Estimates, from a fitted model

# ML-estimated characteristic Debye temperature [kelvins]; ML-estimated thermal conductivity λ [W/(m K)]; ML-estimated fusion temperature [K]; ML-estimated volume per atom [Å³ per atom]; ML-estimated bulk modulus [GPa]
SrCoSb (P63/mmc, hexagonal): 251 2.52 1448 25.2 56
Au5(SiSb)2: 142 14.5 764 20.4 82
SrCe4: 131 7.8 908 40.2 16.8
La3Ni3Sb4: 263 6.0 1644 23.0 83
SrZr3: 227 9.1 1449 28.2 48.1
Mn0.6Ru0.4: 415 17.6 1671 13.39 163
RuS1.764Ge0.196: 448 6.5 1616 15.98 146
Li1.25Mg0.75Ge2P2O: 392 3.34 1169 17.55 56
NbRh2: 393 20.8 1979 14.88 260
TbCd2Sb2: 199 1.95 1207 28.1 50
ErSi3: 412 22.0 1396 17.14 96
Ba0.85Ir4As11.88Sb0.12: 308 4.64 1652 19.09 137
Sr2TeO: 210 2.88 1857 26.7 51
H4PMnClO5: 372 1.47 701 11.05 39.1
GdP3Ir: 366 4.81 1760 17.28 152
Cl5PdTa: 140 1.09 596 24.9 14.7
YNi2Al: 344 24.2 1475 16.39 101
CaZn2Pt: 243 44.5 1285 18.93 79
Mg2ZnO3: 717 6.9 2187 9.59 158
Ga0.8Al0.2Cu0.97Sb2: 240 12.4 798 24.5 61
RbTi2B11H13OF: 386 2.38 698 10.44 21.6
LaO2B2V: 513 5.6 2062 11.42 149
TiZr2Mo: 217 14.6 1638 19.68 110
K0.96Cs0.04Cl: 221 4.36 1010 31.8 17.8